Estimates, from a fitted model

Table. ML-estimated average volume per atom [Å³].
Mn3As 13.86
Ti$_4$Y$_2$Sr$_6$O$_{17}$ 13.22
InRbCBr$_4$Cl$_4$ 31.5
LiCd$_{0.1}$Zn$_{0.9}$Sb 21.2
OPd3Ta 13.55
Rb2SnI0.12Br5.88 34.4
Hf10AlCrSe4 19.68
Ca2Rb (P63/mmc) 54.2
CaGePd 20.0
RbMnVO4 16.20
Ir$_2$Cd$_2$O$_7$ 11.78
MnKH$_4$Br$_3$O$_2$ 18.03
Zr$_3$Se$_4$ 22.3
ZnH6B2Cl2 13.19
Pb$_3$Sc$_4$ 24.3
C9FeMn2O9 15.44
Fe$_4$Cs$_3$Sb$_2$O$_8$F$_9$ 16.42
Rb$_4$Na$_4$GdO$_7$ 18.16
monoclinic RuPd$_3$Pr$_3$ (P2$_1$/m) 22.0
BiGd$_2$NbO$_7$ 13.88
Zn$_3$P$_2$O$_6$ 13.54
SrGd$_2$BaO$_5$ 16.42
Tl2Ag12S2F21 15.55
LiEuSi2O6 11.75
Mn2FeF6 12.75
DySb$_2$ (dysprosium diantimonide) 26.8
ScCsS$_2$ 25.8
BaCs$_4$C$_2$Cl$_3$O$_2$ 30.0
NaGaS$_2$O$_8$ 11.87
C2SBr4N4O14 16.19
triclinic Ca$_4$KO$_2$F$_2$ (P-1) 19.10
ErNa$_2$F$_6$ 13.07